Source of all values: a machine-learned model estimating the named method's output, not calculations or measurements. Some random noise has been added.

System: Ru substituting for Si adjacent to a single vanadium atom replacing Si in Si (remark: all defects neutral); functional: ML-estimated HSE06; defect-defect binding energy: 2.5 eV.
The ML-estimated HSE06 functional places the defect-pair binding energy for the nearest-neighbour pair of an extra Au atom between lattice sites and the F-on-Si substitution in Si (Fd-3m) (remark: all defects neutral) at 3.43 eV.
The overall binding energy that ML-estimated HSE06 assigns to the vacancy-centred Mg2Be2V cluster in Ge (remark: all defects neutral) is 3.2 eV.
For a system consisting of a single GeIn3V defect in silicon (remark: all defects neutral), the ML-estimated HSE06 total vacancy-dopant binding energy is 5.5 eV.
ML-estimated HSE06 predicts the binding energy (neutral pair relative to its separate neutral parts, positive if bound) for interstitial Ag immediately neighbouring the Pd_i defect in Si (Fd-3m) to be about 0.99 eV.
This section concerns the nearest-neighbour pair of a substitutional Nb atom and La on a host lattice site in Ge (Fd-3m), whose pairing energy (isolated neutral defects minus neutral pair, positive if bound) in ML-estimated HSE06 is 2.66 eV.
Here the capture energy (drop in energy on adding one neutral interstitial to the neutral cluster) for a single Sb3V defect in germanium with a single Ni interstitial attached is given by ML-estimated HSE06 as 2.16 eV.
When Al at an interstitial site in the first coordination shell of interstitial N in germanium (remark: all defects neutral) is treated with ML-estimated HSE06, the binding energy is 2.6 eV.
For an interstitial Ti atom in the first coordination shell of a substitutional Ag atom in Si, the binding energy (energy released when two neutral defects form a neutral pair) at the ML-estimated HSE06 level of theory is about 2.1 eV.
The value we adopt for the ML-estimated HSE06 neutral-state binding energy of a pair of adjacent defects in SiGe, ordered as zinc blende (the real alloy is random) comprising the O_i defect and Ga on the Ge sublattice is about 0.48 eV.
Evaluating the interstitial binding energy (relative to the existing neutral cluster and a distant neutral interstitial, positive if bound) for the defect in Si made by adding an interstitial Cr atom to a single S2V defect with ML-estimated HSE06 gives about 1.6 eV.
